# Output of a DFT surrogate for possibly hypothetical materials

With ML-r2SCAN+rVV10, we obtain for BaSr2CdN [P4/mmm] an average imaginary part of the interband relative permittivity (800–2500 nm) of 11.7.

Calculations on Ca₂Sn₅Zn₅ [#139] with ML-r2SCAN meta-GGA yield an average imaginary part of the interband relative permittivity (800–2500 nm) of 43.4.

With ML-r2SCAN meta-GGA, we obtain for NiPd₄Pt [#123] an average imaginary part of the interband relative permittivity (800–2500 nm) of 48.9.

With ML-r2SCAN meta-GGA, we obtain for Sc₅Mn₉NbCo₂Ni₂₄ [#71] an average imaginary part of the interband relative permittivity (800–2500 nm) of 41.9.

With ML-r2SCAN+rVV10, we obtain for Pt₂GaSe₃ [#164] an average imaginary part of the interband relative permittivity (800–2500 nm) of 35.3.

Calculations on CaTi₁₃P₉ [#187] with ML-r2SCAN meta-GGA yield an average imaginary part of the interband relative permittivity (800–2500 nm) of 41.8.

With ML-r2SCAN meta-GGA, we obtain for V₂Cr₃Si₂₁Au₃ [#12] an average imaginary part of the interband relative permittivity (800–2500 nm) of 18.8.

Calculations on MgSn₃B [#127] with ML-r2SCAN meta-GGA yield an average imaginary part of the interband relative permittivity (800–2500 nm) of 43.4.

With ML-r2SCAN meta-GGA, we obtain for La2Mn3IrSi4 [P-4m2] an average imaginary part of the interband relative permittivity (800–2500 nm) of 27.8.

Calculations on CoSn₄Se₅ [#71] with ML-r2SCAN+rVV10 yield an average imaginary part of the interband relative permittivity (800–2500 nm) of 19.1.

Calculations on MgZr₈In₃Au₂₀ [#123] with ML-r2SCAN meta-GGA yield an average imaginary part of the interband relative permittivity (800–2500 nm) of 40.6.

Calculations on ScPPt₂ [#65] with ML-r2SCAN meta-GGA yield an average imaginary part of the interband relative permittivity (800–2500 nm) of 21.5.

Calculations on Fe15Si7Ge7B3 [P42mc] with ML-r2SCAN meta-GGA yield an average imaginary part of the interband relative permittivity (800–2500 nm) of 21.1.

Calculations on Na₂LiMgGaFe₆ [#6] with ML-r2SCAN meta-GGA yield an average imaginary part of the interband relative permittivity (800–2500 nm) of 29.6.

Calculations on BaAl₂Ga [#129] with ML-r2SCAN meta-GGA yield an average imaginary part of the interband relative permittivity (800–2500 nm) of 20.6.

Calculations on Rh₅B₂As [#140] with ML-r2SCAN meta-GGA yield an average imaginary part of the interband relative permittivity (800–2500 nm) of 41.9.

Calculations on HfIn4Si [C2/c] with ML-r2SCAN meta-GGA yield an average imaginary part of the interband relative permittivity (800–2500 nm) of 62.8.

Calculations on TiGa₄ [#121] with ML-r2SCAN meta-GGA yield an average imaginary part of the interband relative permittivity (800–2500 nm) of 38.4.

Calculations on TiNb [#129] with ML-r2SCAN+rVV10 yield an average imaginary part of the interband relative permittivity (800–2500 nm) of 51.0.

Calculations on Zr₄In₂BN [#164] with ML-r2SCAN meta-GGA yield an average imaginary part of the interband relative permittivity (800–2500 nm) of 28.0.

Calculations on GeTaSe₄ [#12] with ML-r2SCAN+rVV10 yield an average imaginary part of the interband relative permittivity (800–2500 nm) of 10.7.

With ML-r2SCAN meta-GGA, we obtain for Y₂InN [#63] an average imaginary part of the interband relative permittivity (800–2500 nm) of 15.7.

Calculations on Nb₆CoSi₂ [#189] with ML-r2SCAN meta-GGA yield an average imaginary part of the interband relative permittivity (800–2500 nm) of 49.2.

Calculations on PdRuSb [#14] with ML-r2SCAN meta-GGA yield an average imaginary part of the interband relative permittivity (800–2500 nm) of 35.7.

With ML-r2SCAN meta-GGA, we obtain for Si3Ni11Mo12Rh6 [R-3m] an average imaginary part of the interband relative permittivity (800–2500 nm) of 67.0.

With ML-r2SCAN meta-GGA, we obtain for ordered Zr₁.₅Ti₀.₅VPd₂₁ [#51] an average imaginary part of the interband relative permittivity (800–2500 nm) of 56.0.

With ML-r2SCAN meta-GGA, we obtain for La₆C₂ON₂ [#12] an average imaginary part of the interband relative permittivity (800–2500 nm) of 9.0.

With ML-r2SCAN meta-GGA, we obtain for NiGa2Ge [Pnma] an average imaginary part of the interband relative permittivity (800–2500 nm) of 53.2.

With ML-r2SCAN meta-GGA, we obtain for La₂Pd₄PtGe₃ [#115] an average imaginary part of the interband relative permittivity (800–2500 nm) of 31.6.

With ML-r2SCAN meta-GGA, we obtain for Si₅Ba₂Sb [#140] an average imaginary part of the interband relative permittivity (800–2500 nm) of 22.8.

With ML-r2SCAN meta-GGA, we obtain for ScTe (scandium monotelluride) [#47] an average imaginary part of the interband relative permittivity (800–2500 nm) of 11.9.

Calculations on Os₂IrPt [#123] with ML-r2SCAN meta-GGA yield an average imaginary part of the interband relative permittivity (800–2500 nm) of 73.1.